Estimates for ideal, clean interfaces

orthorhombic Mo2C(010)/orthorhombic Gd3GaO6(110) interface by surrogate r2SCAN+rVV10 (remark: this method failed a lab check: work of separation) -> work of separation 1.91 J/m²
Pnma CoB(001) on I-42m V3S(101) by surrogate r2SCAN+rVV10 -> work of separation 4.39 J/m²
P42/mnm TaO2(100) on Cmcm CrB(010) by surrogate r2SCAN+rVV10 -> work of separation 3.47 J/m²
scheelite-type HfGeO4(001)/orthorhombic LaInO3(100) interface by surrogate r2SCAN+rVV10 -> work of separation 1.47 J/m²